Sr2Pt2In [C2/c] by ML-DFT (r2SCAN) -> sunlight absorbed by an opaque piece 44.3 %